Cs₂Li₁₄Pb₃O₁₄ (space group Immm) was studied in ML-r²SCAN, where its formation enthalpy equals -1.75 eV per atom.
an YBe₃As₃(112̄0) slab (space group R3̄) was studied in ML-r2SCAN+rVV10, where its valence band maximum below the vacuum level equals 4.59 eV.
Within ML-r2SCAN+rVV10 with HSE06 band edges, Pb(111) on Hf-ended SrHfO3(010) (orthorhombic perovskite structure) is found to have a Schottky barrier Φn of 2.46 eV.
Within ML-r²SCAN, Ca₆Y₂CuAg₅Sn₂ (space group R3m) is found to have a plasma energy of 2.38 eV.